A machine-learned model estimated all of the following values to approximate the stated functional; they are not calculations or measurements. Some random noise has been added.

We report the ML-predicted r²SCAN segregation energy per atom (most stable interface position minus a position inside the semiconductor) for one platinum atom in an interstitial position placed at the In0.8Nb0.2O1.7-on-Si (001) interface (remark: an idealized interface; a learned potential made the glass) as -1.21 eV.
The table lists the ML-predicted r²SCAN relaxed work of adhesion for the Na (110)/LaAlO3 (11-20) boundary decorated with chlorine at 13.6 atoms per nm² (remark: not checked against measurements) as about 0.8 J m-2.
For a defect pair of the Cl interstitial and a vacant O site (Cl(i)–Va(O)) in cubic Sc2O3 (Ia-3), the ML-predicted HSE complex binding energy for neutral pair from neutral constituents (energy cost of separating the pair) is 7.6 eV.
What does ML-predicted r²SCAN give for the solute segregation energy (energy with the dopant at its preferred interface site less that with it in the semiconductor) of iron at an interstitial site located at the Si (001)/ScRu (relaxed from COD 1523180) boundary (remark: an idealized interface)? about -2.5 eV.
The ML-predicted HSE data give the E_bind for neutral pair from neutral constituents (energy released on pairing) for Bi on O's site next to C on O's site in β-Ga2O3 (C2/m) as 1.3 eV.
As for a substitutional N atom adjacent to interstitial vanadium in silicon, the binding energy (neutral defects, isolated defects minus complex) with ML-predicted HSE comes out at 2.0 eV.
For the pairing energy (neutral defects, energy cost of separating the pair) of the W-Ca pair (W_{i}–Ca_{B}) in cubic boron arsenide (F-43m, no. 216), ML-predicted HSE yields about 3.0 eV.
For the complex binding energy (energy cost of separating the pair) for neutral defects of interstitial Ti next to interstitial Ti in cubic Sc2O3 (Ia-3), ML-predicted HSE yields 0.59 eV.
Q: What is the ML-predicted HSE pairing energy (neutral defects, positive means attraction) for the Nb interstitial adjacent to the Al interstitial (Nb_i–Al_i) in CuAu-I ordered GaInAs2 (ordered alloy)? A: about 0.9 eV.
In the case of Cr on Si's site next to interstitial Mn in diamond cubic Si (Fd-3m), the pairing energy for neutral pair from neutral constituents (positive means attraction) from ML-predicted HSE is 2.1 eV.
ML-predicted HSE puts the incremental interstitial binding energy for the Pt_i defect bound to the P4V cluster in Ge (germanium) (remark: all defects neutral) at 4.3 eV.
At the ML-predicted r²SCAN level, the segregation energy (best interface site versus semiconductor bulk, negative values favour pile-up) for tellurium on a host lattice site located at the Si (111)/VGe2 boundary (remark: an idealized interface) is -2.0 eV.
The ML-predicted r²SCAN value of the interfacial dopant segregation energy for the tellurium-on-Si substitution at the interface that Si (001) forms with V2B3 (remark: an idealized interface) is -2.11 eV.
Result for a film of Cu (001) on TaN-terminated Ta2N (-12-11) with chlorine at an areal density of 7.8 nm^-2 at the interface (remark: not checked against measurements), ML-predicted r²SCAN level, relaxed film-substrate work of separation: 0.31 J m-2.
This section concerns the Ta-Ta pair (Ta_i–Ta_i) in zinc-blende Si0.5Ge0.5 (ordered alloy phase), whose E_b for neutral pair from neutral constituents (energy released on pairing) in ML-predicted HSE is 0.95 eV.
Q: What is the ML-predicted HSE association energy for neutral defects (> 0 is attractive) for N on O's site next to interstitial Ti in HfSiO4 (I41/amd)? A: about 5.04 eV.
Note that the ML-predicted r²SCAN segregation energy (negative when the best interface site is more stable than a site inside the semiconductor) for one bismuth atom in place of a host Si atom at the RhSi/SiGe (110) interface (remark: an idealized interface) is about -1.0 eV.
